a fcc Co(100)/orthorhombic LaRh(010) stack was studied in ML-r2SCAN+rVV10 (remark: this method failed a lab check), where its work of interfacial separation equals 2.40 J/m2.
Within ML-hybrid DFT (HSE06), Cl2O5Sr3Y2 [I4/mmm, No. 139] is found to have an estimated band-gap energy of 5.11 eV.
Al3C5CrMo [R3m, No. 160] was studied in ML-DFT (r2SCAN), where its E_form equals 0.01 eV/atom.
Within ML-DFT-PBEsol, B2IrRh3 [Fddd, No. 70] is found to have an electron-phonon resistivity at 300 K of 30.5 μΩ cm.
Within ML-DFT (r2SCAN), a (101) slab of MnNi [P4/mmm, No. 123] is found to have a r²SCAN adsorption energy of CO of -1.72 eV.
ε-GaSe(0001)/orthorhombic Cs2S3(010) was studied in ML-r2SCAN+rVV10 with HSE06 band edges, where its VBM of GaSe relative to Cs2S3 equals -0.92 eV.
Within ML-r2SCAN+rVV10, 1L-BiOI supported on Pd(110) is found to have a work per unit area to rigidly separate the interface of 1.08 J/m2.
a cubic RbI(110)/cubic PbTe(100) stack was studied in ML-r2SCAN+rVV10 (remark: this method failed a lab check), where its work of interfacial separation equals 0.30 J/m2.
Within ML-HSE06 + SOC, Si/Si0.34375Ge0.625Sn0.03125 on Si(001) (remark: this method failed a lab check) is found to have a VBM of Si relative to Si0.34375Ge0.625Sn0.03125 of -0.77 eV.
a trigonal Ti6O(0001)/tetragonal Cu2HgGeS4(001) stack was studied in ML-r2SCAN+rVV10 (remark: this method failed a lab check), where its work of interfacial separation equals 3.60 J/m2.
the CaZrO3/KxAg1−xNbO3 (x = 0.5) interface, (001) orientation, at the in-plane lattice constant of SrTiO3 was studied in an ML model of a dielectric-dependent hybrid + SOC (remark: this method failed a lab check), where its VBM of CaZrO3 relative to K0.5Ag0.5NbO3 equals -0.86 eV.
Within ML-r2SCAN+rVV10, a rhombohedral Ni3S2(10-11)/tetragonal Ba2ZnN2(110) stack (remark: this method failed a lab check) is found to have a work of interfacial separation of 1.30 J/m2.
Within ML-DFT (r2SCAN), CaNO2Ta [Pmc21, No. 26] is found to have an E_form of -2.67 eV/atom.
The (01-12) surface of Ca3Au2As7 [R-3m] was studied in ML-DFT (r2SCAN), where its E_vac − EF equals 4.12 eV.
Al3Cu2Pd2 [P-43m, No. 215] was studied in ML-DFT (r2SCAN), where its plasma frequency equals 6.79 eV.
Within ML-DFT (r2SCAN), non-crystalline Y0.53Ti0.27Si0.2O1.735 (remark: a learned potential made the glass) is found to have an E_form of -3.42 eV/atom.
MnOBrCl4 [C2] was studied in ML-r2SCAN+U+rVV10, where its bulk modulus K equals 15.3 GPa.
Within ML-DFT (r2SCAN), Y2HfO5 [C2/c] is found to have a bulk modulus K of 147 GPa.
Within ML-DFT (r2SCAN), Os7GeN2 [P63mc] is found to have a modulus of elasticity in shear of 187 GPa.
Fd-3m YRh2(110) on P4/mmm NbRu(101) was studied in ML-r2SCAN+rVV10 (remark: this method failed a lab check), where its work of interfacial separation equals 4.18 J/m2.
Within ML-DFT (r2SCAN), B2Rh3 [Fdd2, No. 43] is found to have a bulk modulus K of 256 GPa.
Within ML-r2SCAN+rVV10, In2(SO4)3·5H2O [P-1] is found to have an E_form of -1.39 eV/atom.
Al3Ba2Ga3Se12Sr2Te [P23, No. 195] was studied in ML-DFT (r2SCAN), where its bulk modulus K equals 33.8 GPa.
CaVSiO4F [C2/c] was studied in ML-hybrid DFT (HSE06), where its high-frequency dielectric constant ε∞ equals 3.27.